Estimates from a network trained on simulations for real and hypothetical materials.

Within ML-r²SCAN+U, Ti3AsO8 [P2/m] is found to have a rigidity modulus of 92 GPa.

Within ML-r²SCAN+U, SrLa15Zn8O24F16 [P1] is found to have a rigidity modulus of 46 GPa.